Surrogate-model predictions

Pt$_{2}$Si$_{3}$(0001) (P6$_{3}$/mmc) on Ca$_{3}$SiO(110) (Pnma); estimated r2SCAN+rVV10 (remark: this method failed a lab check: work of separation); work of separation: 2.1 J/m²
Pd(001) on TiO2(101) (rutile structure); estimated r2SCAN+rVV10 (remark: this method failed a lab check: a work of adhesion's change between two substrates); work of separation: 1.3 J/m²
I4/mmm Pt2Si(112) on I4/mmm Mn2Au(001); estimated r2SCAN+rVV10; work of separation: 3.3 J/m²
SmSI(0001) (R$\bar{3}$m) on TlBiTe$_{2}$(01$\bar{1}$2) (R$\bar{3}$m); estimated r2SCAN+rVV10; work of separation: 0.3 J/m²
NdPt$_{2}$(110) (Fd$\bar{3}$m) on Hf(10$\bar{1}$1) (P6$_{3}$/mmc); estimated r2SCAN+rVV10; work of separation: 4.1 J/m²
NbIr(100) (P4/mmm) on Zr$_{5}$Te$_{4}$(100) (I4/m); estimated r2SCAN+rVV10; work of separation: 2.5 J/m²
Fm-3m Co2FeAl(111) on P4/nmm InBi(001); estimated r2SCAN+rVV10; work of separation: 2.3 J/m²
Mg$_{2}$PN$_{3}$(100) (Cmc2$_{1}$) on LiH(100) (Fm$\bar{3}$m); estimated r2SCAN+rVV10; work of separation: 0.6 J/m²
Co(0001) on a Ti-terminated Ti$_{2}$AlC(0001) substrate; estimated r2SCAN+rVV10 (remark: this method has passed no lab check, and failed one on pairs that react); work of separation: 4.8 J/m²
Mo$_{3}$Al$_{2}$C(110) (P4$_{1}$32) on Pt$_{2}$Te$_{3}$(0001) (R$\bar{3}$m); estimated r2SCAN+rVV10; work of separation: 1.5 J/m²
VB(010) (Cmcm) on In(101) (I4/mmm); estimated r2SCAN+rVV10; work of separation: 3.1 J/m²
Mn$_{2}$Au(001) (I4/mmm) on Mo$_{3}$B$_{2}$(110) (P4/mbm); estimated r2SCAN+rVV10; work of separation: 4.8 J/m²